The following values are all machine-learning estimates of the named functional's results, rather than calculations or measurements. Some random noise has been added.

ML-HSE06 | one Co atom in place of a host Ti atom and the S_i defect on neighbouring sites in tetragonal SrTiO3 | pair binding energy (energy of the isolated neutral defects minus that of the neutral pair) | about 1.8 eV
The ML-HSE06 neutral-pair binding energy (positive when the pair is more stable than its separate neutral parts) for Zn on the Ge sublattice paired with Cr on the Ge sublattice at nearest-neighbour distance in SiGe is 0.6 eV.
Applied to a vacancy whose nearest neighbours include two Al and one Te in germanium, ML-HSE06 gives the full dissociation energy (cost of separating the cluster into a vacancy and individual dopants, all neutral) as 4.1 eV.
When the Zn interstitial and the S interstitial in adjacent positions in the SiGe, ordered as zinc blende (the real alloy is random) lattice is treated with ML-HSE06, the binding energy (energy released when two neutral defects form a neutral pair) is 1.00 eV.
Applied to the nearest-neighbour pair of the Na_i defect and one Mo atom in place of a host C atom in diamond, ML-HSE06 gives the pair binding energy (energy of the isolated neutral defects minus that of the neutral pair) as 4.4 eV.
In the ML-r2SCAN+rVV10 description of Sn(100)/SiC(11-20) (4H structure) with 8.4e14 S atoms per square centimetre between film and substrate (remark: this method failed its lab check), the work of separation (relaxed separated slabs minus the joined interface, per unit area, with the impurity on its preferred side) is 0.8 J/m2.
As for the Tl(0001)/BaWO4(001) (scheelite structure) interface after the addition of 9.5e14 Cl atoms per square centimetre (remark: this method failed a lab check: a work of adhesion's change between two substrates), the work of separation (relaxed separated slabs minus the joined interface, per unit area, with the impurity on its preferred side) with ML-r2SCAN+rVV10 comes out at 0.4 J/m².
The ML-r2SCAN number for the interfacial dopant segregation energy of the Co interstitial at the interface between NbIr (relaxed from COD 2310164) and Si(110) (remark: an idealized interface) is about -2.2 eV.
For P on a host lattice site at the junction of RuZn3 and Si(001) (remark: an idealized interface), the ML-r2SCAN interfacial segregation energy is -0.8 eV.
The short answer is that the ML-r2SCAN dopant segregation energy (positive if the dopant prefers the semiconductor interior to every interface site) for interstitial Na at the Rh (fcc)/Si(111) interface (remark: an idealized interface) is about -2.4 eV.
The relaxed separation work (lower of the values for leaving the impurity on the film or on the substrate) for Al(111) deposited over 13.7 S atoms per square nanometre on Nb-ended NbB2(0001) (aluminium diboride structure) (remark: not checked against measurements), according to ML-r2SCAN, is 1.09 J/m².
Going by ML-r2SCAN, the film-substrate work of separation (including relaxation, with the impurity remaining on the surface where it is more stable) for an overlayer of Cu(001) on WC-ended W2C(110) (ζ-Fe2N structure) with an amount of Cl equivalent to 3/4 ML at the buried interface (remark: not checked against measurements) should be 1.3 J/m².
